# ML estimates for known or invented materials (not simulated directly)

## melt-quenched amorphous Al0.46Ta0.27Mg0.15Si0.12O1.17N0.39
ML-r2SCAN results
remark: a learned potential made the glass
DC dielectric constant: 12.1

## melt-quenched amorphous Ta2O5–HfO2–Al2O3 (34.9 mol% Ta2O5, 45 mol% HfO2, 20.2 mol% Al2O3)
ML-r2SCAN results
remark: a learned potential made the glass
DC dielectric constant: 15.5